1. Hf7TeO16 in C2, (001) surface, from the bulk band edges: ML-r²SCAN IP 6.56 eV
2. Sr7Li4Hg3P8 in R-3m, (11-20) surface, from the bulk band edges: ML-r²SCAN IP 3.00 eV
3. Ba2ZnWO6 in Fm-3m, (100) surface, from the bulk band edges: ML-r²SCAN IP 4.07 eV
4. Bi3Ca2Ge2S13Sb3 in Pmma, (100) surface, from the bulk band edges: ML-HSE IP 5.35 eV
5. GaVO4·H2O in P-1, (1-10) surface, from the bulk band edges: ML-HSE IP 8.80 eV
6. LaLiOS in P4/nmm, (101) surface, from the bulk band edges: ML-HSE IP 5.42 eV
7. AlO4V in I41/amd, (101) surface, from the bulk band edges: ML-r²SCAN IP 7.67 eV
8. Mg2NiWO6 in P21/c, (001) surface, from the bulk band edges: ML-HSE IP 6.59 eV
9. LuO4W in R3c, (11-26) surface, from the bulk band edges: ML-HSE IP 5.15 eV
10. AcIrO6Sc in P312, (0001) surface, from the bulk band edges: ML-r²SCAN IP 3.92 eV
11. In3S6Sc2Y in C2/m, (201) surface, from the bulk band edges: ML-HSE IP 4.33 eV
12. La2CoSi2F7 in P-421m, (001) surface, from the bulk band edges: ML-HSE IP 4.50 eV
13. Na2Ni(SO4)2·2H2O in P-1, (001) surface, from the bulk band edges: ML-r2SCAN+U IP 7.37 eV
14. B2Mo2O9 in Pm, (100) surface, from the bulk band edges: ML-HSE IP 9.37 eV
15. Al2Bi4Ge5O19 in P2/m, (10-1) surface, from the bulk band edges: ML-r²SCAN IP 6.73 eV
16. Ag2MoO4 in Fddd, (103) surface, from the bulk band edges: ML-HSE IP 6.97 eV
17. MgV2O6 in Pnma, (010) surface, from the bulk band edges: ML-r²SCAN IP 8.40 eV
18. AlBi2FeO6 in R-3, (10-11) surface, from the bulk band edges: ML-r2SCAN+U IP 5.70 eV
19. Bi2CdO24V6Zn3 in P-1, (011) surface, from the bulk band edges: ML-r²SCAN IP 8.08 eV
20. CuIn2PSe2 in I-4m2, (100) surface, from the bulk band edges: ML-HSE IP 5.32 eV
21. BaSrGa2Se5 in P-1, (1-10) surface, from the bulk band edges: ML-r²SCAN IP 5.32 eV
22. Bi2CdHfO6 in R3, (01-12) surface, from the bulk band edges: ML-r²SCAN IP 5.68 eV
23. AgBaSe3Y in P21/m, (10-1) surface, from the bulk band edges: ML-r2SCAN+rVV10 IP 3.46 eV
24. Al2BrO4Tb in P4/mmm, (114) surface, from the bulk band edges: ML-HSE (remark: 4f levels left out) IP 7.38 eV